amorphous HfO₂ with a W₃Rh overlayer, with 7 interfacial O atoms per nm²; ML-r2SCAN (remark: a learned potential made the glass); unrelaxed work of separation: 2.53 J/m²
amorphous ZrO₂ with a NiPd overlayer, with 7 interfacial O atoms per nm²; ML-r2SCAN (remark: a learned potential made the glass); unrelaxed work of separation: 2.39 J/m²
amorphous Al₂O₃ with a PdTa overlayer; ML-r2SCAN (remark: a learned potential made the glass); unrelaxed work of separation: 1.78 J/m²
crystalline Mo3LuN4 on amorphous HfO2; ML-r2SCAN (remark: a learned potential made the glass); unrelaxed work of separation: 2.37 J/m²
crystalline HfZr on amorphous Al2O3; ML-r2SCAN (remark: a learned potential made the glass); unrelaxed work of separation: 4.02 J/m²
Mo3Ir on amorphous ZrO2; ML-r2SCAN (remark: a learned potential made the glass); unrelaxed work of separation: 3.03 J/m²
amorphous SiO₂ with a Mn₃Sb overlayer; ML-r2SCAN (remark: a learned potential made the glass); unrelaxed work of separation: 0.08 J/m²
amorphous HfO₂ with a CdNi overlayer; ML-r2SCAN (remark: a learned potential made the glass); unrelaxed work of separation: 0.70 J/m²